Neural-network predictions for possibly hypothetical materials (not calculations):

According to ML-r2SCAN+rVV10 and HSE06, OSeZn<sub>2</sub> in P4mm has a size of hydrostatic d of 2.2 pC/N.
At the ML-r2SCAN+U level, BiCrO3 in C2/c (at 300 K) shows a lattice thermal conductivity (c) of 4 W/(m K).